Surrogate-model predictions

{"formula": "W (110)–ZrO₂ (−111) (baddeleyite type) interface", "xc": "ML-predicted r2SCAN+rVV10", "remark": "this method failed a lab check: a work of adhesion's change between two substrates", "separation work [J m⁻²]": 1.83}